ML estimates for possibly hypothetical materials (not simulated directly):

Calculations on Ba$_{2}$CuPPd$_{2}$O$_{9}$ in P6$_{3}$/mmc with ML-r2SCAN yield a hole mass of 5.8 m_e.

With ML-r2SCAN, we obtain for PbLa2S4 in Fd-3m a hole mass of 0.99 m_e.

With ML-r2SCAN, we obtain for Rb2ZrSe3 in C2/m a hole mass of 1.03 m_e.

Calculations on S38H34N6 in P-1 with ML-r2SCAN+rVV10 yield a hole mass of 9.4 m_e.

With ML-r2SCAN+rVV10, we obtain for K$_{2}$Rb$_{2}$P$_{2}$S$_{6}$ in C2/m a hole mass of 2.00 m_e.

With ML-r2SCAN+rVV10, we obtain for C$_{13}$H$_{11}$BrO$_{4}$ in P$\bar{1}$ a hole mass of 7.8 m_e.

With ML-r2SCAN, we obtain for K$_{4}$LaH$_{8}$W$_{2}$N$_{9}$ in P$\bar{1}$ a hole mass of 9.5 m_e.

With ML-r2SCAN+U, we obtain for PtTiF$_{6}$ (platinum titanium fluoride) in C2/m a hole mass of 7.6 m_e.

Calculations on Ca$_{6}$Br$_{2}$N$_{3}$Cl in P$\bar{3}$m1 with ML-r2SCAN yield a hole mass of 7.7 m_e.

Calculations on Ga$_{2}$Bi$_{2}$Te$_{2}$Se$_{9}$S$_{3}$ in P$\bar{1}$ with ML-r2SCAN yield a hole mass of 1.32 m_e.

Calculations on AgCuNpS$_{3}$ (silver copper neptunium sulfide) in Cmcm with ML-r2SCAN+rVV10 yield a hole mass of 2.21 m_e.

With ML-r2SCAN+U, we obtain for Gd$_{2}$CoTe$_{2}$O$_{9}$ in P321 a hole mass of 6.8 m_e.

Calculations on KLi3Cu2As2 in Cm with ML-r2SCAN yield a hole mass of 0.49 m_e.

Calculations on RbNpCl$_{6}$ (rubidium neptunium chloride) in P$\bar{3}$1c with ML-r2SCAN+U+rVV10 yield a hole mass of 18.2 m_e.

With ML-r2SCAN+rVV10, we obtain for KTbGeS4 in P21 a hole mass of 1.05 m_e.

Calculations on C13H12N2O4 in P21 with ML-r2SCAN+rVV10 yield a hole mass of 9.2 m_e.

Calculations on Sn$_{2}$ZrPO$_{6}$ in C2/m with ML-r2SCAN+U yield a hole mass of 1.42 m_e.

With ML-r2SCAN, we obtain for KRbLa2O4 in Pc a hole mass of 3.4 m_e.

Calculations on BaZr(PO$_{4}$)$_{2}$ in P$\bar{1}$ with ML-r2SCAN yield a hole mass of 6.7 m_e.

With ML-r2SCAN+rVV10, we obtain for intermetallic RuInGa$_{2}$ in P2$_{1}$/c a hole mass of 0.41 m_e.

Calculations on Li$_{5}$SiAs$_{3}$ in P2$_{1}$/c with ML-r2SCAN yield a hole mass of 0.72 m_e.

Calculations on Cr$_{2}$XeF$_{10}$ in P$\bar{1}$ with ML-r2SCAN+U yield a hole mass of 16.0 m_e.

Calculations on NaEr$_{2}$Li$_{3}$Se$_{5}$ (sodium erbium lithium selenide) in Cmcm with ML-r2SCAN yield a hole mass of 0.78 m_e.

With ML-r2SCAN, we obtain for Mg$_{3}$As$_{2}$Pd$_{3}$W$_{4}$O$_{24}$ in P6$_{3}$/m a hole mass of 8.6 m_e.

Calculations on Na$_{2}$NiLuF$_{7}$ (sodium nickel lutetium fluoride) in Imma with ML-r2SCAN+U yield a hole mass of 5.8 m_e.

With ML-HSE06 with spin-orbit coupling where it matters, averaged at 300 K, over all directions, we obtain for K2NiC2 in P-3m1 (carriers: holes) a mean hole mass in HSE06 of 0.96 mₑ.

With ML-r2SCAN+rVV10, we obtain for C$_{9}$H$_{10}$BF$_{4}$NbO$_{2}$ in P$\bar{1}$ a hole mass of 7.5 m_e.

Calculations on ZnTl2F8 in C2/m with ML-r2SCAN+rVV10 yield a hole mass of 2.84 m_e.

With ML-r2SCAN, we obtain for Li$_{3}$VO$_{4}$·3H$_{2}$O in R3 a hole mass of 14.4 m_e.

Calculations on Cs$_{3}$(SH)S in Pmma with ML-r2SCAN+rVV10 yield a hole mass of 3.6 m_e.

With ML-r2SCAN, we obtain for MgHf$_{2}$O$_{5}$ (magnesium hafnium oxide) in P2$_{1}$ a hole mass of 3.6 m_e.

With ML-r2SCAN+rVV10, we obtain for Sm$_{2}$Bi$_{2}$Te$_{3}$S$_{3}$ in P2$_{1}$/m a hole mass of 0.52 m_e.